# ML estimates for possibly hypothetical materials (not simulated directly)

[ML-DFT-r2SCAN] Ba12La8Ir10Au5 (space group Pm): smallest eigenvalue of the unscreened plasma frequency tensor = 1.30 eV
[ML-r2SCAN+rVV10] K₇Sm₂I₆O₃ (space group #146): energy of the lowest-lying plasmon = 0.6 eV